Estimated by a model fitted to DFT

formula	functional	work of separation (WoS) [J m-2]
C2/m CoGe(110) on Im-3m Na(100)	ML-r2SCAN+rVV10	1.5